rhombohedral Sc6O8S(01-12) in R-3, from the bulk band edges | ML-HSE06 | ionisation energy: 5.98 eV
Nb3Sb/a-ZrO2 interface, interfacial oxygen 4.5 nm⁻² | ML-r²SCAN (remark: a learned potential made the glass) | ideal work of separation with unrelaxed surfaces: 2.93 J/m²
trigonal TaLu3Ba3Si2O14 in P321, absolute temperature 300 K | ML-r2SCAN+U | lattice contribution to thermal conductivity in the isotopically pure limit: 2.07 W/mK
triclinic HfCa2IO7F in P-1 | ML-HSE06 | electronic dielectric constant: 3.23
tetragonal Sc2SiO5 in I4_1/amd | ML-r²SCAN | effective mass of holes: 2.39 m₀
hexagonal LiKTe(11-23) in P6_3/mmc | ML-r2SCAN+rVV10 | surface energy γ: 0.42 J/m²
a-P54Co31B8Hf7 | ML-r²SCAN (remark: a learned potential made the glass) | energy of formation ΔEf: -0.35 eV atom⁻¹
monoclinic K3BAs2 in C2/c, F at an interstitial site (F_i), at the defect's most favorable μ limit | ML-r2SCAN+rVV10 with HSE06 band edges (remark: further charges may be stable) | midgap formation energy: 0.87 eV
junction between LaScO3 and Sr0.5Pb0.5Zr0.25Sn0.75O3 grown on SrHf0.75Sn0.25O3(001) | an ML model of a dielectric-dependent hybrid + SOC (remark: this method failed a lab check) | conduction band offset (second layer relative to the first layer): -1.36 eV
La4RuSe2S in P2/m, Se and La on each other's sites, charge: 0 | ML-r2SCAN+rVV10 | close anti-site pair energy: 6.45 eV
orthorhombic Mn3BaS4 in Cmc2_1 | ML-r²SCAN | shear modulus G: 20.0 GPa
monoclinic SrB2O4 in Cc | ML-r²SCAN | effective mass of electrons: 0.61 m₀
C6H16Cl6N4O4Re in P-1 | ML-r2SCAN+rVV10 | effective mass of holes: 16.2 m₀
F impurity in Cu at T = 850 K | ML-r²SCAN | GB segregation free energy: -0.90 eV
amorphous 40.8Ta2O5–53.5HfO2–5.6SiO2 (mol%) | ML-r2SCAN with HSE06's shift (remark: a learned potential made the glass; this method failed a lab check) | estimated Tauc band gap: 4.82 eV
1L WSSe (S side down) contacted by IrTe2 | ML-r2SCAN+rVV10 | work of separation without relaxation: 0.31 J/m²
Ni4Sb2O9 in Pbcn | ML-r²SCAN | estimated bandgap: 1.28 eV
junction between La0.5Bi0.5InO3 and SrZr0.5Sn0.5O3 grown on NdGaO3(001) | an ML model of a dielectric-dependent hybrid + SOC (remark: this method failed a lab check) | conduction band offset (second layer relative to the first layer): 1.47 eV
rhombohedral Sc7Ag8YS16 in R-3m | ML-r2SCANh | static εr: 19.7
junction between In0.1875Ga0.8125As0.6875Sb0.3125 and InAlAs (In fraction 0.625) grown on InP0.625Sb0.375(001) | ML-HSE06 + SOC (remark: this method failed a lab check) | valence band offset (first layer relative to the second layer): 0.48 eV
junction between AgTaO3 and K0.5Ag0.5Ta0.75Sb0.25O3 grown on PbHfO3(001) | an ML model of a dielectric-dependent hybrid + SOC (remark: this method failed a lab check) | valence band offset (first layer relative to the second layer): 0.49 eV
junction between Sr0.5Pb0.5Zr0.5Hf0.5O3 and BaGeO3 grown on PrScO3(001) | an ML model of a dielectric-dependent hybrid + SOC (remark: this method failed a lab check) | conduction band offset (second layer relative to the first layer): -3.02 eV
monoclinic Al2BaTeO6 in C2/c, temperature: 300 | ML-r²SCAN | isotope-pure κph at T = 300 K, averaged over directions (BTE, r2SCAN): 4.0 W/mK
monoclinic C19H12F6O in Pc | ML-GW (G0W0 from r2SCAN) | estimated bandgap: 5.40 eV